Al32N16AsP15 (I-4), (102) surface by ML-DFT (r2SCAN) → surface energy σ 1.6 J m⁻²
EuCo2As2 (I4/mmm), (110) surface by ML-DFT (r2SCAN) → surface energy σ 1.0 J m⁻²